Estimates for ideal, clean interfaces

Q: What does ML-estimated r²SCAN+rVV10 give for the PtSe₂(0001) (P3̄m1)/ZnS(101̄0) (P6₃mc) interface (remark: this method failed a lab check: work of separation)?
A: The work of separation is 0.4 J/m².

Task: estimate the ML-estimated r²SCAN+rVV10 result for Pm-3m ErMg(110) on I41/amd Mo2N(100).
Answer: work of separation 3 J/m²

Q: What does ML-estimated r²SCAN+rVV10 give for P63/mmc Ti3Al(10-10) on P63/mmc Zr2InN(0001)?
A: The work of separation is 3.9 J/m².

Task: estimate the ML-estimated r²SCAN+rVV10 result for the B₆As(011̄2) (R3̄m)/LiRhO₂(0001) (R3̄m) interface.
Answer: work of separation 1.9 J/m²

Q: What does ML-estimated r²SCAN+rVV10 give for the CuAu₃(110) (Pm3̄m)/CuInS₂(103) (I4̄2d) interface (remark: this method failed a lab check: work of separation)?
A: The work of separation is 1.6 J/m².

Task: estimate the ML-estimated r²SCAN+rVV10 result for the Ti₃AlN(111) (Pm3̄m)/Ba₅Ta₄O₁₅(0001) (P3̄m1) interface (remark: this method failed a lab check: work of separation).
Answer: work of separation 1.6 J/m²

Task: estimate the ML-estimated r²SCAN+rVV10 result for the MnBi(101̄0) (P6₃/mmc)/Na₃As(0001) (P6₃/mmc) interface (remark: this method failed a lab check: work of separation).
Answer: work of separation 0.5 J/m²

Q: What does ML-estimated r²SCAN+rVV10 give for Pnma Pt2Ge3(001) on P-3m1 HfTe2(0001)?
A: The work of separation is 0.5 J/m².

Q: What does ML-estimated r²SCAN+rVV10 give for the HoTl(111) (Pm3̄m)/C(0001) (P6₃/mmc) interface?
A: The work of separation is 0.7 J/m².

Q: What does ML-estimated r²SCAN+rVV10 give for the CuAu(101) (P4/mmm)/KH(110) (Fm3̄m) interface (remark: this method failed a lab check: work of separation)?
A: The work of separation is 0.9 J/m².

Q: What does ML-estimated r²SCAN+rVV10 give for the Nb₃B₂(100) (P4/mbm)/NaScO₂(101̄4) (R3̄m) interface (remark: this method failed a lab check: work of separation)?
A: The work of separation is 1.7 J/m².

Task: estimate the ML-estimated r²SCAN+rVV10 result for the Cs₂ZrCl₆(100) (Fm3̄m)/CaWO₄(001) (I4₁/a) interface.
Answer: work of separation 0.2 J/m²